Predictions of a model fitted to DFT for materials that may not exist (not simulated directly).

Formula & Space group & Theory & Estimated band gap [eV] \\
\hline
Ge35C37 & Pm & ML-HSE & 1.9 \\